Estimated by a model fitted to DFT

* body-centered cubic Ta(110)/rhombohedral AlF₃(101̄1) interface: surrogate r2SCAN+rVV10 (remark: this method failed a lab check: work of separation) separation work 1.18 J m-2
* body-centered tetragonal Pa(101)/orthorhombic Cu₂SnTe₃(101) interface: surrogate r2SCAN+rVV10 separation work 2.49 J m-2